A fitted model's guesses (not first-principles results):

ML-DFT-r2SCAN run on MgHfZrN3(01-12) (C2/m) finished: electron work function = 2.01 eV
ML-r²SCAN+rVV10 run on CsNb3 (R-3m), (10-17) surface finished: electron work function = 2.35 eV
ML-DFT-r2SCAN run on Zr3CsBi2(011) (Immm) finished: electron work function = 2.64 eV
ML-DFT-r2SCAN run on Re2Ru6W2Au(11-2) (P21/m) finished: electron work function = 4.95 eV
ML-DFT-r2SCAN run on NaMn12CoSb2P5 (I4/mcm), (110) surface finished: electron work function = 3.68 eV
ML-DFT-r2SCAN run on Os2Ti3 (I4/mmm), (001) surface finished: electron work function = 3.55 eV
ML-DFT-r2SCAN run on YMgGa2(111) (Fm-3m) finished: electron work function = 3.75 eV
ML-DFT-r2SCAN run on K8Se(211) (I4/mmm) finished: electron work function = 2.13 eV
ML-DFT-r2SCAN run on HfRhGa4(001) (Cmcm) finished: electron work function = 4.32 eV
ML-DFT-r2SCAN run on Ta4Au2C3(10-11) (P-3m1) finished: electron work function = 4.06 eV
ML-DFT-PBEsol run on Zn3AlAs3 (P-6m2), (10-10) surface finished: electron work function = 4.73 eV
ML-DFT-r2SCAN run on NiAl (nickel monoaluminide) (Cmcm), (130) facet finished: electron work function = 4.61 eV